Machine-learning estimates, not calculations

| Formula | Symmetry | Case | Method | Remark | Result |
|---|---|---|---|---|---|
| h-boron nitride | - | H$_{\mathrm{i}}$-Co$_{\mathrm{i}}$ | ML-estimated HSE | - | pairing energy (positive if bound) for (Co$_{\mathrm{i}}$-H$_{\mathrm{i}}$)$^{0}$ from Co$_{\mathrm{i}}^{+}$ + H$_{\mathrm{i}}^{-}$ 2.02 eV |
| diamond cubic Si | Fd-3m | Ni on Si's site next to interstitial H | surrogate HSE | - | pairing energy (positive if bound) for (Ni$_{\mathrm{Si}}$-H$_{\mathrm{i}}$)$^{+}$ from Ni$_{\mathrm{Si}}^{0}$ + H$_{\mathrm{i}}^{+}$ 1.13 eV |
| anatase titania | - | N$_{\mathrm{i}}$-Li$_{\mathrm{Ti}}$ | ML-predicted HSE | shallow levels aren't counted | (2−/−) double acceptor level above the valence band 2.72 eV |
| molybdenite (molybdenum disulphide) | P6$_3$/mmc | Li$_{\mathrm{i}}$-Mg$_{\mathrm{Mo}}$ | ML-predicted HSE | - | pairing energy (positive if bound) for E$_F$ at the CBM 1.4 eV |
| sinoite (disilicon dinitride oxide) | - | S$_{\mathrm{N}}$-C$_{\mathrm{O}}$ | ML-HSE | shallow levels aren't counted | (3−/−) transition level above the valence band 6.27 eV |
| ZrSiO$_4$ (zirconium orthosilicate) | I4$_1$/amd | S$_{\mathrm{i}}$ diffusion, zircon-type, charge state 0 | estimated r²SCAN | - | migration barrier 0.41 eV |
| 4H-silicon carbide | - | Se$_{\mathrm{C}}$-Se$_{\mathrm{C}}$ | estimated HSE | shallow levels aren't counted | (+/2+) double donor level below the conduction band 0.66 eV |
| GaAs (gallium(III) arsenide) | F$\bar{4}$3m | Co$_{\mathrm{i}}$ diffusion, zinc-blende, charge state +3 | ML-estimated r²SCAN | - | migration barrier 1.06 eV |
| GaSb (gallium antimonide) | F$\bar{4}$3m | O$_{\mathrm{i}}$ diffusion, zinc-blende, charge state -2 | ML-predicted r²SCAN | - | migration barrier 1.63 eV |
| cubic diamond (carbon) | - | K$_{\mathrm{i}}$-Sn$_{\mathrm{C}}$ | estimated HSE | shallow levels aren't counted | (−/+) transition level above the valence band 5.12 eV |
| HfO2 | Pca21 | interstitial Cu next to interstitial K | surrogate HSE | - | pairing energy (positive if bound) for (Cu$_{\mathrm{i}}$-K$_{\mathrm{i}}$)$^{4-}$ from Cu$_{\mathrm{i}}^{3-}$ + K$_{\mathrm{i}}^{-}$ 0.45 eV |
| ordered Si$_{0.5}$Ge$_{0.5}$ | F$\bar{4}$3m | Re$_{\mathrm{i}}$ diffusion, ordered zinc-blende, charge state 0 | ML-predicted HSE | - | migration barrier 1.32 eV |